* MnZrSe4 in P2/m: ML-r2SCAN+rVV10 formation energy -1.1 eV/atom
* AlC<sub>4</sub>N<sub>5</sub> in No. 119: ML-r²SCAN formation energy 0.1 eV/atom
* AlAu<sub>2</sub>CaSnTh in No. 115: ML-HSEsol formation energy -0.8 eV/atom
* N2MgB in C2/m: ML-r²SCAN formation energy -1.0 eV/atom